Machine-learned estimates follow: all values approximate what the named method would give, and none is a calculation or measurement. Some random noise has been added.

For the total vacancy-dopant binding energy for a single ZnBe3V defect in Ge (Fd-3m) (remark: all defects neutral), the ML-predicted HSE06 value is 2.8 eV.
For the stepwise interstitial binding energy for a single B interstitial trapped by a monovacancy with one Sb substituted in its first shell in germanium (remark: all defects neutral), the ML-predicted HSE06 value is 4.98 eV.
Property: total binding energy (neutral cluster relative to all its separate neutral parts, positive if bound); system: a dopant-vacancy complex of composition AsGa3V in Ge; ML-predicted HSE06 value: 3.0 eV.
If you need the binding energy (separated minus paired, all defects neutral) for interstitial Pt and one Br atom in place of a host Ge atom on neighbouring sites in germanium, ML-predicted HSE06 gives about 2.2 eV.
What does ML-predicted HSE06 give for the neutral-interstitial binding energy of interstitial Cu bound to a single Bi4V defect in Si (Fd-3m)? 0.8 eV.
Next is the nearest-neighbour pair of the Be_Si substitutional defect and Ru at an interstitial site in silicon, where ML-predicted HSE06 puts the neutral-state binding energy at 2.12 eV.
Based on ML-predicted HSE06, the defect binding energy (pair and separate parts all uncharged, positive means bound) for one Na atom in an interstitial position immediately neighbouring substitutional Re on the Si site in Si (Fd-3m) is estimated at 1.30 eV.
Applied to a defect pair in Ge with Li at an interstitial site next to substitutional Na (remark: all defects neutral), ML-predicted HSE06 gives the binding energy as 1.78 eV.
Checked the ML-predicted HSE06 interstitial binding energy (relative to the existing neutral cluster and a distant neutral interstitial, positive if bound) for the defect in Si (Fd-3m) made by adding one Ni atom in an interstitial position to a vacancy decorated with one N on adjacent substitutional sites and got 3.0 eV.
With exchange and correlation described by ML-predicted HSE06, the pairing energy (isolated neutral defects minus neutral pair, positive if bound) for a complex of the Y_Ge substitutional defect and one Zr atom in place of a host Ge atom at nearest-neighbour separation in Ge (Fd-3m) is 2.7 eV.
ML-predicted HSE06 | Hf at an interstitial site trapped by a dopant-vacancy complex of composition Zn4V in germanium (remark: all defects neutral) | binding energy of the added interstitial | 2.4 eV
The value we adopt for the ML-predicted HSE06 neutral-pair binding energy of the Be-on-Ge substitution adjacent to Mn on the Si sublattice in SiGe (F-43m) is 0.45 eV.
Using ML-predicted HSE06, we find that the binding energy (separated minus paired, all defects neutral) for an extra Pd atom between lattice sites immediately neighbouring Re occupying one Ge site in SiGe is about 1.6 eV.
The predicted neutral binding energy (referenced to the two isolated neutral defects, positive if pairing is favoured) for the Li-on-Ge substitution immediately neighbouring one Fe atom in place of a host Ge atom in germanium, using ML-predicted HSE06, is 1.4 eV.
For one Ta atom in an interstitial position held at a vacant site bordered by four P in substitutional positions in Ge, ML-predicted HSE06 gives the incremental binding energy (separate cluster and interstitial minus the combined complex, all neutral) as about 2.8 eV.
